Machine-learning estimates, not calculations

wurtzite GaN (P63mc, No. 186), tungsten-chlorine pair (W_Ga–Cl_N) | ML-estimated hybrid DFT (HSE06) (remark: shallow levels aren't counted) | trap level Et − Ev (+3/+2) 1.56 eV
beta-Si3N4, zirconium-calcium pair (Zr_Si–Ca_Si) | estimated hybrid DFT (HSE06) (remark: shallow levels aren't counted) | trap level Et − Ev (0/-1) 1.46 eV
cubic Sc2O3, antimony-carbon pair (Sb_Sc–C_Sc) | estimated hybrid DFT (HSE06) (remark: shallow levels aren't counted) | trap level Et − Ev (+3/+1) 3.12 eV
fluorite CaF2, tin-germanium pair (Sn_Ca–Ge_Ca) | surrogate hybrid DFT (HSE06) (remark: shallow levels aren't counted) | trap level Et − Ev (+4/+2) 3.96 eV
2H-MoS2 (P63/mmc), B on Mo's site next to Sn on Mo's site | ML-estimated hybrid DFT (HSE06) (remark: shallow levels aren't counted) | trap level Et − Ev (-1/-2) 0.58 eV
zinc blende GaAs (F-43m, No. 216), lanthanum-arsenic pair (La_Ga–As_Ga) | ML-predicted hybrid DFT (HSE06) (remark: shallow levels aren't counted) | trap level Et − Ev (+2/+1) 0.52 eV
monoclinic ZnGaInO4 (P2/m, No. 10), iron-niobium pair (Fe_i–Nb_Ga), ordered mixed crystal | surrogate hybrid DFT (HSE06) (remark: shallow levels aren't counted) | trap level Et − Ev (+5/+4) 0.33 eV
monoclinic ZrO2 (P21/c, No. 14), nickel-manganese pair (Ni_i–Mn_Zr) | estimated hybrid DFT (HSE06) (remark: shallow levels aren't counted) | trap level Et − Ev (0/-1) 2.68 eV
4H-SiC (P63mc, No. 186), iodine-chlorine pair (I_Si–Cl_C) | ML-predicted hybrid DFT (HSE06) (remark: shallow levels aren't counted) | trap level Et − Ev (+1/0) 2.21 eV
rhombohedral AlLaO3 (R-3c, No. 167), vacancy-germanium pair (v_La–Ge_Al) | surrogate hybrid DFT (HSE06) (remark: shallow levels aren't counted) | trap level Et − Ev (-1/-2) 0.63 eV
alpha-Al2O3 (R-3c, No. 167), iron-calcium pair (Fe_Al–Ca_Al) | ML-hybrid DFT (HSE06) (remark: shallow levels aren't counted) | trap level Et − Ev (+1/0) 0.97 eV
hexagonal La2O3 (P-3m1, No. 164), phosphorus-fluorine pair (P_O–F_O) | ML-hybrid DFT (HSE06) (remark: shallow levels aren't counted) | trap level Et − Ev (0/-2) 5 eV